Estimates, from a fitted model

Columns: ML-estimated thermal conductivity [W/m·K]; ML-estimated enthalpy of formation [eV/atom]; ML-estimated Debye temperature [K]; ML-estimated melting temperature [K]
LiTe2Bi is 0.70, -0.54, 170, 1000
W0.95Hf0.05N0.94 is 22.4, -0.33, 470, 2500
Fe3NiP8 (Pnnm, No. 58) is 15.1, -0.47, 700, 1400
Er2N2Ni is 12.8, -1.51, 390, 2000
Nb2SSc0.75C0.25 is 8.7, -0.93, 360, 2000
Ca2Mn0.1Ru0.9O4 is 3.66, -2.49, 410, 1800
Ba4GdB3O10 is 1.52, -3.20, 340, 1800
CuSbY is 4.59, -0.77, 310, 1700
Ti7N is 9.4, -0.55, 430, 1800
Al4ErMg2RbS10 is 1.41, -1.62, 310, 1400
LiO6ScSe2 is 2.08, -1.96, 350, 1100
AlSe is 14.3, -0.98, 240, 1400
Ho1.99Ni0.01O3 is 8.5, -3.91, 390, 2700
olivine Er2S4Zn is 2.80, -1.96, 280, 1800
CuCr1.5Sn0.5S4 is 1.49, -0.73, 320, 1300
GeNi2 is 22.0, -0.31, 340, 1300